Estimated by a model fitted to DFT

compound	case	functional	remark	(2+/+) defect level above the top of the valence band [eV]
α-quartz silicon(IV) oxide	F_i-Sr_Si associate	ML-HSE06	shallow levels aren't counted	0.28